Surrogate-model predictions

{"formula": "HfIr3(100) (Pm-3m)/CaSnO3(10-14) (R-3) interface", "xc": "ML-estimated r2SCAN+rVV10", "remark": "this method failed a lab check: work of separation", "work of separation [J/m²]": 2.4}
{"formula": "Ru(0001) (P63/mmc)/Ba3SnO(110) (Pm-3m) interface", "xc": "ML-estimated r2SCAN+rVV10", "work of separation [J/m²]": 1.7}
{"formula": "F-43m VFeSb(110) on Pm-3m CsAu(110)", "xc": "ML-estimated r2SCAN+rVV10", "work of separation [J/m²]": 1.4}
{"formula": "CoSi2(111) (Fm-3m)/CoSi(100) (P213) interface", "xc": "ML-estimated r2SCAN+rVV10", "work of separation [J/m²]": 3.1}
{"formula": "V3Ge(110) (Pm-3n)/Nb4O5(100) (P42/nmc) interface", "xc": "ML-estimated r2SCAN+rVV10", "work of separation [J/m²]": 4.4}
{"formula": "HfGe2(010) (Cmcm)/Ta5N6(0001) (P63/mcm) interface", "xc": "ML-estimated r2SCAN+rVV10", "work of separation [J/m²]": 2.9}
{"formula": "TmAu(111) (Pm-3m)/V6C5(0001) (P3112) interface", "xc": "ML-estimated r2SCAN+rVV10", "work of separation [J/m²]": 3.6}
{"formula": "Pm-3m Pd3Sn(110) on Pnma LaScO3(100)", "xc": "ML-estimated r2SCAN+rVV10", "remark": "this method failed a lab check: work of separation", "work of separation [J/m²]": 1.4}
{"formula": "ScAs(100) (Fm-3m)/AlP(100) (F-43m) interface", "xc": "ML-estimated r2SCAN+rVV10", "remark": "this method failed a lab check: work of separation", "work of separation [J/m²]": 1.5}
{"formula": "Ga(010) on Y2Si2O7(110) (thortveitite structure)", "xc": "ML-estimated r2SCAN+rVV10", "remark": "this method failed a lab check: a work of adhesion's change between two substrates", "work of separation [J/m²]": 0.7}
{"formula": "ZrSi(001) (Cmcm)/Mo(110) (Im-3m) interface", "xc": "ML-estimated r2SCAN+rVV10", "work of separation [J/m²]": 4.1}
{"formula": "P4/mmm CuAu(101) on I-42d ZnSnAs2(101)", "xc": "ML-estimated r2SCAN+rVV10", "remark": "this method failed a lab check: work of separation", "work of separation [J/m²]": 1.2}
{"formula": "K(100) (Im-3m)/Sb2Te(0001) (P-3m1) interface", "xc": "ML-estimated r2SCAN+rVV10", "work of separation [J/m²]": 0.8}
{"formula": "Fd-3m MgIn2S4(100) on I4/mmm Sr2ZnN2(001)", "xc": "ML-estimated r2SCAN+rVV10", "work of separation [J/m²]": 0.8}
{"formula": "LiTl(110) (Pm-3m)/TiAl(101) (P4/mmm) interface", "xc": "ML-estimated r2SCAN+rVV10", "work of separation [J/m²]": 1.9}
{"formula": "Immm Ti3B4(001) on P63/m Ba4Ta2O9(10-12)", "xc": "ML-estimated r2SCAN+rVV10", "remark": "this method failed a lab check: work of separation", "work of separation [J/m²]": 1.1}
{"formula": "Ti2AlC(0001) (P63/mmc)/ThTe(111) (Pm-3m) interface", "xc": "ML-estimated r2SCAN+rVV10", "work of separation [J/m²]": 2.6}
{"formula": "P63/mmc C(0001) on Cmcm YGe(001)", "xc": "ML-estimated r2SCAN+rVV10", "work of separation [J/m²]": 0.6}
{"formula": "Zr(0001) (P63/mmc)/HfSi2(021) (Cmcm) interface", "xc": "ML-estimated r2SCAN+rVV10", "work of separation [J/m²]": 3.8}
{"formula": "LaRu2(111) (Fd-3m)/Sr3V2O8(0001) (R-3m) interface", "xc": "ML-estimated r2SCAN+rVV10", "remark": "this method failed a lab check: work of separation", "work of separation [J/m²]": 1.7}
{"formula": "Ti5Al2C3(0001) (R-3m)/InSe(0001) (P63/mmc) interface", "xc": "ML-estimated r2SCAN+rVV10", "remark": "this method failed a lab check: work of separation", "work of separation [J/m²]": 2.4}
{"formula": "Sn(100) (I41/amd)/Mg3Sb2(10-11) (P-3m1) interface", "xc": "ML-estimated r2SCAN+rVV10", "remark": "this method failed a lab check: work of separation", "work of separation [J/m²]": 0.6}
{"formula": "I41/amd YSi2(103) on R-3m Sb(0001)", "xc": "ML-estimated r2SCAN+rVV10", "work of separation [J/m²]": 0.6}
{"formula": "Co(0001) on a B-terminated aluminium diboride-type VB2(0001) substrate", "xc": "ML-estimated r2SCAN+rVV10", "remark": "this method has passed no lab check, and failed one on pairs that react", "work of separation [J/m²]": 4.9}